Rough figures, taken from calculations and perturbed at random

polar orthorhombic HfO2, interstitially diffusing H in charge state -1
functional: approximate r2SCAN
rate-limiting migration barrier (along [1 0 0]): 0.68 eV

alpha-Al2O3 (R-3c), Ca replacing an Al atom next to a missing Al atom
functional: approximate HSE06
remark: Ca_Al–v_Al(0) can rearrange into a lower defect; Ca_Al–v_Al(-1) can rearrange into a lower defect; Ca_Al–v_Al can rearrange into a lower defect
transition level for 0/-1 relative to the VBM: 1.72 eV

wurtzite GaN, interstitial F and S substituting for N side by side
functional: approximate HSE06
remark: the host may rearrange around S_N–F_i(+2); F_i can rearrange into a lower defect
binding energy (attraction positive) for S_N(+1) + F_i(+1) → S_N–F_i(+2): -0.41 eV

crystalline InGaZnO4, with Ga and Zn ordered in rows, O at an interstitial site paired with the O_i defect at nearest-neighbour distance
functional: approximate HSE06
position of the 0/-2 level above the VBM: 1.88 eV

Hf0.5Zr0.5O2 in hafnia's polar orthorhombic form, with Hf and Zr in alternate (001) planes, one Sc atom in place of a host Hf atom directly beside a single Si atom replacing Hf
functional: approximate HSE06
fixed-charge binding energy for Sc_Hf(-1) + Si_Hf(0) → Sc_Hf–Si_Hf(-1): 0.07 eV

m-ZrO2, nearest-neighbor pair of substitutional Nb on the Zr sublattice and N in place of one O atom
functional: approximate HSE06
binding energy (positive if they attract) (N_O(-1) + Nb_Zr(-1) → N_O–Nb_Zr(-2)): -0.39 eV

3C-SiC, vacancy on the C sublattice as a nearest neighbour of P occupying one Si site
functional: approximate HSE06
transition level below conduction band (+2/+1): 1.02 eV

low quartz (SiO2), As_Si-Hf_Si pair
functional: approximate HSE06
remark: As_Si–Hf_Si(-1) has rearranged away from the named sites; the host may rearrange around As_Si–Hf_Si(-1)
+1/-1 charge-state transition energy above the VBM: 4.09 eV

monoclinic Ga2O3, nearest-neighbour configuration of the Ga interstitial and S occupying one O site
functional: approximate HSE06
remark: S_O–Ga_i(+5) may not be converged; S_O–Ga_i(+3) may not be converged
ε(+5/+3) above the valence band maximum: 0.35 eV

wurtzite AlN, Ti substituting for Al beside Li replacing an Al atom
functional: approximate HSE06
thermodynamic +1/0 level above the valence band: 0.5 eV

bulk 2H-MoS2, V_S defect immediately neighbouring a single C atom replacing S
functional: approximate HSE06
(0/-1) level measured from the valence band maximum: 0.48 eV

Ge (Fd-3m), migration of interstitial Au, diamond-cubic, charge +1
functional: approximate r2SCAN
hopping barrier for long-range diffusion (in all three dimensions): 0.11 eV

SiGe, ordered as zinc blende (the real alloy is random), complex of substitutional B on the Ge sublattice and B at a Si site
functional: approximate HSE06
remark: B_Si(-1) can rearrange into a lower defect
binding energy in the neutral charge state: -1.05 eV

bixbyite In2O3 (Ia-3), Mg on In's site next to Sn on In's site
functional: approximate HSE06
remark: the host may rearrange around Mg_In(+1)
binding energy (Fermi level at the host's own trapped hole's level): 0 eV

rhombohedral LaAlO3, interstitial Br atom with charge -1
functional: approximate HSE06
migration energy (in all three dimensions): 1.21 eV

silicon, Bi on Si's site next to a vacancy of Si
functional: approximate HSE06
binding energy (positive if they attract) (Fermi level at the valence band's top): 1.35 eV

hexagonal La2O3, F on O's site next to Y on La's site
functional: approximate HSE06
remark: a level of F_O(0) may be missing
binding energy for all-neutral constituents: -0.14 eV

h-BN (P63/mmc), 1NN complex of Mg on the B sublattice with Si at a site normally held by B
functional: approximate HSE06
transition level for +2/+1 relative to the VBM: 0.01 eV

bixbyite Y2O3, Ca(i) in the +2 charge state
functional: approximate HSE06
rate-limiting migration barrier (in all three dimensions): 1.73 eV